LaS3V3 (P6_3/m, hexagonal) was studied in ML-r²SCAN, where its predicted VBM–CBM gap equals 0.00 eV.